Approximate values from a learned model for materials that may not exist:

ML-r2SCAN+rVV10 with HSE06 band edges run on R-3c NaNO3(10-11)/Cmcm InPO4(010) heterojunction finished: VBO (NaNO3 − InPO4) = 0.62 eV
ML-r2SCAN+rVV10 with HSE06 band edges run on Pnma SnSe(100)/I4_1/a BaWO4(101) heterojunction finished: VBO (SnSe − BaWO4) = 2.86 eV
ML-r2SCAN+rVV10 with HSE06 band edges run on Fm-3m BaTe(100)/Pnnm CaBr2(100) heterojunction finished: VBO (BaTe − CaBr2) = 2.71 eV
ML-r2SCAN+rVV10 with HSE06 band edges run on I4_1/a NbO2(101)/I4/mcm KN3(112) heterojunction finished: VBO (NbO2 − KN3) = 2.35 eV
ML-r2SCAN+rVV10 with HSE06 band edges run on Cmc21 K2S3(100) on Fm-3m Cs2TeCl6(100) finished: VBO (K2S3 − Cs2TeCl6) = 1.09 eV
ML-r2SCAN+rVV10 with HSE06 band edges run on Cmce KO(111) on F-43m GaP(110) finished: VBO (KO − GaP) = 0.80 eV
ML-r2SCAN+rVV10 with HSE06 band edges run on Cc Cu2SiSe3(010) on I-42d AgAlTe2(101) finished: VBO (Cu2SiSe3 − AgAlTe2) = 0.21 eV
ML-r2SCAN+rVV10 with HSE06 band edges run on I4/mcm RbN3(100)/P-3m1 La2O2S(0001) heterojunction finished: VBO (RbN3 − La2O2S) = -0.86 eV
ML-r2SCAN+rVV10 with HSE06 band edges run on Pm-3m PbTiO3(100)/Pnma YScO3(100) heterojunction, coincidence cell 2 finished: VBO (PbTiO3 − YScO3) = 0.71 eV
ML-r2SCAN+rVV10 with HSE06 band edges run on I222 Ag2BaSnS4(010)/Pnnm InS(100) heterojunction finished: VBO (Ag2BaSnS4 − InS) = 1.49 eV
ML-r2SCAN+rVV10 with HSE06 band edges run on Pnma AlO2H(100)/I-42d ZnGeAs2(110) heterojunction finished: VBO (AlO2H − ZnGeAs2) = -3.35 eV
ML-r2SCAN+rVV10 with HSE06 band edges run on Pm-3m KZnF3(100)/I-43d Th3P4(100) heterojunction finished: VBO (KZnF3 − Th3P4) = -4.44 eV
ML-r2SCAN+rVV10 with HSE06 band edges run on P4/nmm SrHCl(001)/P6_3/mmc MoTe2(0001) heterojunction finished: VBO (SrHCl − MoTe2) = -1.86 eV
ML-r2SCAN+rVV10 with HSE06 band edges run on P2_1/m HfSe3(001)/P6_3/mmc WSe2(0001) heterojunction finished: VBO (HfSe3 − WSe2) = -0.54 eV
ML-r2SCAN+rVV10 with HSE06 band edges run on P-1 Bi4O7(010)/P2_1/m Zn3Mo2O9(001) heterojunction finished: VBO (Bi4O7 − Zn3Mo2O9) = 0.89 eV
ML-r2SCAN+rVV10 with HSE06 band edges run on P-3m1 Ba5Ta4O15(0001)/P2/c LuTaO4(010) heterojunction finished: VBO (Ba5Ta4O15 − LuTaO4) = 1.58 eV
ML-r2SCAN+rVV10 with HSE06 band edges run on F-43m CuBr(110)/F-43m BAs(111)B heterojunction, coincidence cell 2 finished: VBO (CuBr − BAs) = -0.71 eV
ML-r2SCAN+rVV10 with HSE06 band edges run on I-42m Cu2ZnGeSe4(101)/R-3c GaF3(10-14) heterojunction finished: VBO (Cu2ZnGeSe4 − GaF3) = 5.86 eV
ML-r2SCAN+rVV10 with HSE06 band edges run on P4/nmm SnO(001) on P21/m PbTi3O7(001) finished: VBO (SnO − PbTi3O7) = 2.06 eV
ML-r2SCAN+rVV10 with HSE06 band edges run on P6_3/mmc CuScO2(10-10)/P2_1/c La2Si2O7(001) heterojunction finished: VBO (CuScO2 − La2Si2O7) = 2.17 eV
ML-r2SCAN+rVV10 with HSE06 band edges run on P-3m1 Li2CeN2(0001) on P-3m1 La2O3(0001) finished: VBO (Li2CeN2 − La2O3) = 2.21 eV
ML-r2SCAN+rVV10 with HSE06 band edges run on P4_2/nmc ZrO2(001)/P2_1/m V2O5(001) heterojunction finished: VBO (ZrO2 − V2O5) = 1.23 eV
ML-r2SCAN+rVV10 with HSE06 band edges run on I4/mmm Cs2HgO2(101)/P4_2/mcm AgTaF6(102) heterojunction finished: VBO (Cs2HgO2 − AgTaF6) = 2.51 eV
ML-r2SCAN+rVV10 with HSE06 band edges run on P6_3mc BeO(0001)A/I4/mmm BaO2(110) heterojunction finished: VBO (BeO − BaO2) = -1.84 eV